Surrogate-model predictions

Within ML-predicted HSE06, the Nb_B–Al_B complex in hexagonal BN is found to have an Eb ((Al_B-Nb_B)′′ from Al_B′ + Nb_B′, energy released on pairing) of 1.17 eV.
The Be_i–Zr_Si complex in beta-N4Si3 (space group No. 176) was studied in estimated HSE06, where its Eb ((Zr_Si-Be_i)^{••} from Zr_Si^{×} + Be_i^{••}, energy released on pairing) equals 0.49 eV.
The F_S–F_S complex in 2H-S2W was studied in ML-estimated HSE06, where its Eb (EF at the CBM, energy released on pairing) equals 0.62 eV.
Within surrogate HSE06, the Zr_Al–Fe_Al complex in wurtzite AlN (space group No. 186) is found to have an Eb ((Fe_Al-Zr_Al)′′ from Fe_Al′ + Zr_Al′, energy released on pairing) of 0.38 eV.